Values estimated by a neural network for known or invented materials

(10-1)-oriented Pd4Sr5 surface (space group C2/m, #12); ML-BEEF-vdW, on RPBE's structures; E_ads(O) from BEEF-vdW: -1.65 eV
GaSb(110) [F-43m] on La3TaO7(001) [Cmcm]; ML-r2SCAN+rVV10 with HSE06 band edges; hole barrier from GaSb into La3TaO7: 3.21 eV
InAsSe (space group P-3m1, #164); ML-r2SCAN+rVV10; heat of formation: -0.35 eV atom⁻¹
Zn2SnO4(100) [Imma] [spinel (110)] on LaSeF(10-10) [P63/mmc]; ML-r2SCAN+rVV10 with HSE06 band edges; hole barrier from Zn2SnO4 into LaSeF: -1.43 eV
SnPt3Pd4 (space group C2/m, #12); ML-r²SCAN; estimated bandgap: 0.00 eV
scheelite-type potassium tetraoxorhenate(VII); ML-r2SCAN and PBEsol+U; high-frequency dielectric constant: 2.73
CaTh2N3F (space group R-3m); ML-r²SCAN (remark: without LO-TO splitting); highest phonon wavenumber at q = 0 (without LO–TO splitting): 587 cm⁻¹
MgInAlF6 (space group Imma); ML-r²SCAN; CBM effective mass: 1.19 m_e
ML MoSSe (S side down) supported on RuAl(110); ML-r2SCAN+rVV10 with HSE06 band edges (remark: this method failed a lab check); ΦBn: 0.67 eV
(10-1)-oriented GeIrO4 surface (space group P21/c, #14); ML-r²SCAN; surface energy σ: 1.63 J m-2
HfCdMgS4 (space group Imma, #74); ML-r2SCAN+rVV10; CBM effective mass: 0.38 m_e
In2PoS4 (space group I4/m, #87); ML-r2SCAN+rVV10; bulk modulus K: 27.6 GPa
Ni3Ge on Ge(111); ML-r²SCAN; interfacial energy γ: 0.79 J m-2
Na2CsBTeS2 (space group Pmmn, #59); ML-r2SCAN+rVV10; CBM effective mass: 1.29 m_e
TiVC2 (space group I41/amd), (001) surface; ML-r²SCAN; work function Φ: 4.05 eV
Si3Sb4O12 (space group I-43d, #220); ML-r²SCAN; bulk modulus K: 48.3 GPa
InP(001)/PdSn4 interface; ML-r²SCAN; interfacial energy γ: 0.59 J m-2
TaNi2 on Si(111), with segregated C; ML-r2SCAN with HSE06 band edges (remark: this method failed a lab check); ΦBn: 0.59 eV
TlSr3Se4Cl (space group I4/mcm, #140); ML-r2SCAN and r2SCAN+rVV10; high-frequency dielectric constant: 5.85
In–Si–Sn–Hf–O glass (30.3 at.% In, 4.2 at.% Si, 2.7 at.% Sn, 1.2 at.% Hf and 61.6 at.% O); ML-r²SCAN (remark: a learned potential made the glass); low-frequency dielectric constant: 15.0
lanarkite (dilead oxide sulfate), (001) surface, from the bulk band edges; ML-HSE; ionization potential (IP): 7.78 eV
SnZr3N (space group Cmcm, #63); ML-r²SCAN; free-carrier plasma frequency: 3.37 eV
InCsO2 (space group P21, #4); ML-r²SCAN; heat of formation: -1.66 eV atom⁻¹
gallium sesquioxide (Ga2O3) (space group I41/amd, #141), (114) surface, from the bulk band edges; ML-HSE; ionization potential (IP): 8.48 eV